However they are worded, all statements below give machine-learned estimates of the named method's results, not calculations or measurements. Some random noise has been added.

Property: binding energy (drop in energy from two distant neutral defects to one neutral pair); system: substitutional Sn on the Hf site next to the Sb-on-Hf substitution in hafnon, HfSiO4; ML-predicted HSE06 value: about 0.78 eV.
Within ML-predicted HSE06, the pair binding energy (neutral charge states, negative if unbound) for substitutional Si on the S site with one Cr atom in place of a host W atom as its nearest neighbour in monolayer WS2 comes to about 1.0 eV.
ML-predicted HSE06 predicts the association energy (energy released on pairing, with all species neutral) for the product of the Ti_i defect falling into a vacancy on the Cd sublattice in zinc-blende CdTe to be 3.8 eV.
The pair binding energy (energy of the isolated neutral defects minus that of the neutral pair) for one Bi atom in place of a host B atom immediately neighbouring the B_i defect in BN (F-43m), according to ML-predicted HSE06, is 0.1 eV.
Within ML-predicted HSE06, the neutral-pair binding energy for a pair of adjacent defects in BeO (P63mc) comprising the Pd_i defect and an interstitial Cl atom comes to about 5.04 eV.
At the ML-predicted HSE06 level, the pair stabilization energy (energy saved by combining two neutral defects into a neutral complex) for S on the P sublattice and a single B atom replacing Ga side by side in zinc-blende GaP is about 0.7 eV.
Modelling an interstitial Sc atom immediately neighbouring an extra O atom between lattice sites in zinc-blende ZnTe with ML-predicted HSE06, one finds that the binding energy (drop in energy from two distant neutral defects to one neutral pair) is 2.8 eV.
The binding energy (drop in energy from two distant neutral defects to one neutral pair) that ML-predicted HSE06 assigns to a pair of adjacent defects in SrTiO3 comprising Cr at an interstitial site and interstitial vanadium is about 2.55 eV.
Estimated pair dissociation energy (energy needed to split the neutral pair into isolated neutral defects) for substitutional Cl on the O site and Cl at an interstitial site side by side in GeO2 (P42/mnm) (ML-predicted HSE06): 2.1 eV.
Note that the ML-predicted HSE06 pair binding energy (energy of the isolated neutral defects minus that of the neutral pair) for the As monovacancy and a single N atom replacing As in adjacent positions in the AlAs lattice is 0.4 eV.
We consider a complex of a single Br atom replacing N and the Zr interstitial at nearest-neighbour separation in bulk hexagonal BN, for which the ML-predicted HSE06 binding energy (separated minus paired, all defects neutral) is 1.6 eV.
Note on a complex of the Al-on-Zr substitution and the Li_Zr substitutional defect at nearest-neighbour separation in ZrO2: binding energy (neutral pair relative to its separate neutral parts, positive if bound) with ML-predicted HSE06 is about -0.2 eV.
